Formula	Theory	Remark	Valence offset (film less substrate) [eV]
SrMg₂As₂(101̄1)/ScPdSb(110)	ML-r2SCAN+rVV10 with HSE06 band edges	-	-1.2
P63/mmc MoTe2(0001) on P-3m1 Tm2O2S(0001)	ML-r2SCAN+rVV10 with HSE06 band edges	4f levels left out	0.7
Au₂O₃(010)/ScN(100)	ML-r2SCAN+rVV10 with HSE06 band edges	-	-1.0
GdGaO₃(100)/As₂Se₃(010)	ML-r2SCAN+rVV10 with HSE06 band edges	4f levels left out	-2.1
Pnma Sb2Se3(100) on R-3m Ba2NF(10-14)	ML-r2SCAN+rVV10 with HSE06 band edges	-	-0.6
Bi₂In₄S₉(001)/Si(100), fit 2	ML-r2SCAN+rVV10 with HSE06 band edges	-	-1.2
AgGaS₂(103)/Ca₂Sn(100)	ML-r2SCAN+rVV10 with HSE06 band edges	-	-1.7
Ca₂Ta₂O₇(110)/InSe(0001) [P6₃/mmc]	ML-r2SCAN+rVV10 with HSE06 band edges	-	-0.1
P-3m1 PtS2(0001) on P-3m1 HfS2(0001)	ML-r2SCAN+rVV10 with HSE06 band edges	-	0.9
P42/ncm AuBr(001) on I-42d SiO2(100)	ML-r2SCAN+rVV10 with HSE06 band edges	-	3.9
BAs(110)/Ba₅Ta₄O₁₅(0001)	ML-r2SCAN+rVV10 with HSE06 band edges	-	0.6
AuBr(001)/SrUO₄(112̄0)	ML-r2SCAN+rVV10 with HSE06 band edges	-	0.6
R-3m RbLaSe2(0001) on R-3m GeSb2Te4(0001)	ML-r2SCAN+rVV10 with HSE06 band edges	-	0.3
P63mc KSnAs(10-10) on P-4m2 AlInAs2(100) [zincblende (110)]	ML-r2SCAN+rVV10 with HSE06 band edges	-	1.1
ThOS(001)/orthorhombic BaTiO₃(100)	ML-r2SCAN+rVV10 with HSE06 band edges	-	0.2
InOF(011)/PtO₂(100)	ML-r2SCAN+rVV10 with HSE06 band edges	-	-1.1
Ga₂Te₅(100)/La₂SiO₅(101̄)	ML-r2SCAN+rVV10 with HSE06 band edges	-	1.1
P4/nmm NdSF(001) on P-4m2 Ga2AsP(100) [zincblende (110)]	ML-r2SCAN+rVV10 with HSE06 band edges	4f levels left out	-2.0
R-3m Ba3V2O8(0001) on F-43m AlSb(110)	ML-r2SCAN+rVV10 with HSE06 band edges	-	-1.5
P41212 SiO2(001) on P-31m BaSb2O6(10-11)	ML-r2SCAN+rVV10 with HSE06 band edges	-	-0.1
KCl(100)/rhombohedral Ga₂O₃(0001)	ML-r2SCAN+rVV10 with HSE06 band edges	-	-0.5
SnSe(010) [Cmcm]/PrSF(001), fit 2	ML-r2SCAN+rVV10 with HSE06 band edges	4f levels left out	2.2
KCl(110)/K₃OI(110), fit 2	ML-r2SCAN+rVV10 with HSE06 band edges	-	-3.9
CuRhO₂(112̄0)/hexagonal MoTe₂(0001)	ML-r2SCAN+rVV10 with HSE06 band edges	-	-0.2
Rb₂PtS₂(001)/Rb₂TeCl₆(100)	ML-r2SCAN+rVV10 with HSE06 band edges	-	2.1
Fd-3m C(111) on P-3m1 ThCu2P2(0001)	ML-r2SCAN+rVV10 with HSE06 band edges	-	-0.8
P312 SrGeTeO6(0001) on P-3m1 CaMg2Sb2(0001)	ML-r2SCAN+rVV10 with HSE06 band edges	-	-4.8
NaBr(110)/AgGaTe₂(101)	ML-r2SCAN+rVV10 with HSE06 band edges	-	-2.5
ZnSnAs₂(110)/Ba₃V₂O₈(011̄2)	ML-r2SCAN+rVV10 with HSE06 band edges	-	3.7
SrCl₂(110)/cubic CdSe(110)	ML-r2SCAN+rVV10 with HSE06 band edges	-	-2.2
P42/mnm MgH2(100) on Fm-3m Ar(111)	ML-r2SCAN+rVV10 with HSE06 band edges	-	3.9
Cm AlGa3N4(010) [wurtzite (11-20)] on P-1 HfZrO4(001) [baddeleyite (001)]	ML-r2SCAN+rVV10 with HSE06 band edges	-	1.3